Surrogate-model predictions

ML-estimated r2SCAN+rVV10 run on ZnSe(110) (F-43m)/SiS2(100) (Ibam) interface finished: W_sep = 0.2 J/m2
ML-estimated r2SCAN+rVV10 run on V5Si3(110) (I4/mcm)/Co2MnSi(110) (Fm-3m) interface finished: W_sep = 4.4 J/m2
ML-estimated r2SCAN+rVV10 run on Gd2BiO2(101) (I4/mmm)/TaB2(10-11) (P6/mmm) interface finished: W_sep = 1.5 J/m2
ML-estimated r2SCAN+rVV10 run on SrNiF6(11-20) (R-3m)/Pd3P2S8(0001) (P-3m1) interface finished: W_sep = 0.1 J/m2
ML-estimated r2SCAN+rVV10 run on Ru(0001) coating on YSi(010) (CrB type) (remark: this method has passed no lab check, and failed one on pairs that react) finished: W_sep = 3 J/m2
ML-estimated r2SCAN+rVV10 run on Nb(110) on Ca-ended CaTiO3(010) (orthorhombic perovskite structure) (remark: this method failed a lab check: a work of adhesion's change between two substrates) finished: W_sep = 1.4 J/m2
ML-estimated r2SCAN+rVV10 run on ThSe(100) (Fm-3m)/IrSi(101) (Pnma) interface finished: W_sep = 2.7 J/m2
ML-estimated r2SCAN+rVV10 run on Im-3m Nb(100) on F-43m BeS(110) (remark: this method failed a lab check: work of separation) finished: W_sep = 1.7 J/m2
ML-estimated r2SCAN+rVV10 run on Mo5Ge3(100) (I4/mcm)/TiRu(100) (Pm-3m) interface finished: W_sep = 3.5 J/m2
ML-estimated r2SCAN+rVV10 run on V2B3(010) (Cmcm)/InGaO3(11-20) (P6_3/mmc) interface (remark: this method failed a lab check: work of separation) finished: W_sep = 3 J/m2
ML-estimated r2SCAN+rVV10 run on MgCN2(01-12) (R-3m)/BaSe(100) (Fm-3m) interface finished: W_sep = 0.4 J/m2
ML-estimated r2SCAN+rVV10 run on F-43m Li2AgSb(110) on Immm CsS(101) finished: W_sep = 0.5 J/m2